Neural-network predictions (not calculations)

Crystal, Space group, System, Theory, Remark, Result
BaSi₂O₅(100)/SnO₂(100) heterojunction, -, -, ML-r2SCAN+rVV10 with HSE06 band edges, -, valence offset (film less substrate) 2.1 eV
SrPt, Pnma, -, ML-r2SCAN, -, plasma frequency 1.2 eV
amorphous Hf45Sc42Y13 oxide, -, -, ML-r2SCAN with HSE06's shift, a learned potential made the glass; this method failed a lab check, estimated Tauc gap 5.4 eV
"non-crystalline SiSrLaOxNy (Si:Sr:La = 41:32:27, O:N = 67:33)", -, -, ML-r2SCAN, a learned potential made the glass, formation energy -2.6 eV/atom
Mo₃Pt–amorphous ZrO₂ interface, -, -, ML-r2SCAN, a learned potential made the glass; this method failed a lab check, effective work function 4.2 eV
amorphous Ge84Sc16 oxide, -, -, ML-HSE06, a learned potential made the glass, estimated gap with tail states 4.7 eV
Li₃HfF₇ (lithium hafnium fluoride), No. 8, -, ML-r2SCAN, -, electron effective mass 2.1 electron masses
"interface of Al₀.₂₅Ga₀.₇₅As₀.₆₈₇₅Sb₀.₃₁₂₅ with Al₀.₉₃₇₅Ga₀.₀₆₂₅As₀.₆₈₇₅P₀.₃₁₂₅, pseudomorphic on InP(001)", -, -, ML-HSE06 + spin-orbit coupling, this method failed a lab check, hole barrier from the first layer into the second 0.7 eV
monolayer ZrS2 on Ti3C2Cl2, -, -, ML-r2SCAN+rVV10 with HSE06 band edges, this method failed a lab check, electron barrier 0.3 eV
Gd₂US₅ (gadolinium uranium sulfide), No. 62, (111) face, ML-r2SCAN+rVV10, -, surface energy 0.9 J/m²
Ac₄Ti₃O₁₂ (actinium titanium oxide), No. 148, absolute temperature 300 K, ML-r2SCAN, -, isotopically pure lattice thermal conductivity 2.6 W/(m K)
AlAs0.5625P0.4375/MgS on GaAs(001), -, -, ML-HSE06 + spin-orbit coupling, this method failed a lab check, hole barrier from the first layer into the second 2.1 eV
HfIr3 on Si(110), -, -, ML-r2SCAN, -, interface energy -0.2 J/m²
Sr₂B₂O₅(100)/LaGaO₃(100) heterojunction, -, -, ML-r2SCAN+rVV10 with HSE06 band edges, -, valence offset (film less substrate) 0.1 eV
FeOs₃ intermetallic, No. 221, -, ML-r2SCAN, -, mean linear thermal expansion at 300 K 7 ppm/K
IrPtP₄ (iridium platinum phosphide), No. 61, (100) face, ML-r2SCAN, -, ionization energy 5.5 eV
Ag₂GeMgTe₄, No. 121, Al_Mg center, "an ML model of the study of a defect (r2SCAN+rVV10, against HSE06's band edges)", further charges may be stable, "defect's formation energy in mid-gap, under the growth that favours it 0.5 eV"
"Ba₄Ta₂O₉(101̄2)/TiSi(001), fit 3", -, -, ML-r2SCAN+rVV10, this method failed a lab check, work of separation 1.2 J/m²
RbNaOsO₄ (rubidium sodium osmium oxide), No. 82, -, ML-r2SCAN, -, formation energy -1.5 eV per atom
KTmO2, R-3m, O vacancy, ML-r2SCAN with HSE06 band edges, further charges may be stable; 4f levels left out, transition level above valence band (+1/0) 4.3 eV
BiGaIr2S6, "P2_1/m, monoclinic", "substitutional Al impurity at the Bi site, in the growth that favours it most", ML-r2SCAN with HSE06 band edges, further charges may be stable, formation energy with Fermi level in mid gap 1.2 eV
"interface of Sr₀.₅Pb₀.₅Zr₀.₂₅Ge₀.₇₅O₃ with PbTiO₃, pseudomorphic on NdScO₃(001)", -, -, an ML model of a dielectric-dependent hybrid + spin-orbit coupling, this method failed a lab check, electron barrier from the first layer into the second -0.8 eV
HfMo–amorphous HfSiO₄ interface, -, -, ML-r2SCAN, a learned potential made the glass; this method failed a lab check, effective work function 4.0 eV
"interface of In₀.₅Al₀.₅As with Al₀.₇₅Ga₀.₂₅Sb, pseudomorphic on GaAs₀.₃₁₂₅Sb₀.₆₈₇₅(001)", -, -, ML-HSE06 + spin-orbit coupling, this method failed a lab check, hole barrier from the first layer into the second -0.7 eV